ML estimates for possibly hypothetical materials (not simulated directly).

1. Ba3GaB3O9 (Pm), neutral vacant Ba site, Ba-rich chemical potentials: ML-r2SCAN formation energy E_f 10.0 eV
2. ordered In1.5Al0.5O3 (R-3), interstitial H atom: an ML model of the study of a defect (r2SCAN, against HSE06's band edges) (remark: further charges may be stable) E_form (mid-gap Fermi level, growth conditions favoring the defect) 0.1 eV
3. AuBi6Y3Br3O13 (C2): ML-r2SCAN optical dielectric constant 5.8
4. I213 Hg3S2Cl2(100) on R-3m RbYS2(0001): ML-r2SCAN+rVV10 with HSE06 band edges valence band step from RbYS2 to Hg3S2Cl2 -1.4 eV
5. Ir (Fm-3m), Mn as a dilute alloying solute: ML-r2SCAN heat of solution with respect to the pure elemental solute -0.9 eV
6. WSi2(001) (molybdenum disilicide structure)/Ta(110) interface: ML-r2SCAN+rVV10 (remark: this method failed a lab check) interfacial cleavage energy 4.7 J/m2
7. Sc3RuC4 on SiGe(001): ML-r2SCAN with HSE06 band edges (remark: this method failed a lab check) electron injection barrier 0.4 eV
8. Sn5Ca3H12Se2O18(010) surface (Amm2): ML-RPBE energy of hydrogen adsorption with the revised Perdew–Burke–Ernzerhof (RPBE) functional 0.2 eV